Rough figures, taken from calculations and perturbed at random.

Density functional theory with approximate HSE06 puts the migration barrier (in all three dimensions) for interstitial Zn diffusion in corundum alumina (doubly positive) at about 2.2 eV.
The table lists the approximate HSE06 migration barrier (in all three dimensions) for V_O-mediated C_O diffusion in rock salt magnesium oxide (doubly negative) as 4.64 eV.
The approximate r2SCAN number for the migration barrier (within the (1 0 0) plane) of V_Ga-mediated Si_Ga diffusion in β-gallium oxide (doubly negative) (remark: r2SCAN's barrier changed by +0.40 eV from the smaller supercell to the larger, so it may not be converged in the cell's size) is 3.23 eV.
Based on approximate r2SCAN, the migration barrier (within the (0 0 1) plane) for Co migration by the interstitial mechanism in WSe2 (P63/mmc, bulk 2H, charge 0, unpaired electrons: 1) (remark: At the lowest form or the saddle a carrier is only weakly bound, and spreads over much of the supercell) is estimated at about 0.8 eV.
Entry for Ru migration by the interstitial mechanism in AlAs (F-43m, zinc-blende, charge 0, unpaired electrons: 2): approximate HSE06 migration barrier (in all three dimensions) = 1.17 eV.
We report the approximate r2SCAN migration barrier (in all three dimensions) for V_Zn-mediated Si_Zn diffusion in zinc blende ZnTe (net charge 0) as 2.02 eV.
For a system consisting of interstitial Ga diffusion in corundum alumina (singly positive), the approximate r2SCAN migration barrier (in all three dimensions) is about 1.6 eV.
Result for interstitial Mg diffusion in 4H-silicon carbide (doubly positive), approximate HSE06 level, migration barrier (within the (0 0 1) plane): about 2.43 eV.
Estimated migration barrier (in all three dimensions) for interstitial N diffusion in fcc copper (approximate r2SCAN): about 1.58 eV.
For the migration barrier (within the (-1 0 2) plane) of interstitial In diffusion in monoclinic hafnium oxide (triply positive), approximate HSE06 yields about 2.61 eV.
Result for Li migration by the interstitial mechanism in ZnO (P63mc, wurtzite, charge +1), approximate r2SCAN level, migration barrier (along [0 0 1]): about 0.81 eV.
The approximate r2SCAN number for the migration barrier (in all three dimensions) of Li migration by the interstitial mechanism in Ge (Fd-3m, diamond-cubic, charge +1) is 0.47 eV.
According to approximate r2SCAN, the migration barrier (within the (0 0 1) plane) for interstitial W diffusion in hexagonal lanthanum oxide (doubly positive) equals 1.61 eV.
